Estimated by a model fitted to DFT

At the surrogate r2SCAN+rVV10 level, R32 Ni3Se2(10-11) on Pm-3m ThRh3(100) shows a work of separation of 3.02 J/m². According to surrogate r2SCAN+rVV10, a Pt(001) coating on LaPO4(001) (remark: this method failed a lab check: a work of adhesion's change between two substrates) has a work of separation of 0.94 J/m². At the surrogate r2SCAN+rVV10 level, rhombohedral AlF3(10-14)/tetragonal SrS2(112) shows a work of separation of 0.88 J/m². According to surrogate r2SCAN+rVV10, tetragonal V3B2(100)/W(100) [Im-3m] has a work of separation of 5.95 J/m². According to surrogate r2SCAN+rVV10, cubic SrHg(100)/orthorhombic Te2SO7(010) (remark: this method failed a lab check: work of separation) has a work of separation of 1.3 J/m². According to surrogate r2SCAN+rVV10, cubic Li(111)/hexagonal Zr5Al3C(0001) has a work of separation of 2.08 J/m². According to surrogate r2SCAN+rVV10, cubic HoRh(110)/rhombohedral PdCoO2(01-12) has a work of separation of 3.12 J/m². According to surrogate r2SCAN+rVV10, P63/mmc Hf(0001) on P-3m1 Ag2F(01-11) has a work of separation of 3.77 J/m². According to surrogate r2SCAN+rVV10, tetragonal WO3(001)/cubic SrO(100) has a work of separation of 0.43 J/m². According to surrogate r2SCAN+rVV10, Fm-3m Mg2Si(110) on Cmc21 Y3GaO6(110) has a work of separation of 0.93 J/m². At the surrogate r2SCAN+rVV10 level, hexagonal TaB2(0001)/cubic Fe3Si(111) shows a work of separation of 4.55 J/m². At the surrogate r2SCAN+rVV10 level, hexagonal HfB2(0001)/orthorhombic NiSi(001) shows a work of separation of 4.43 J/m².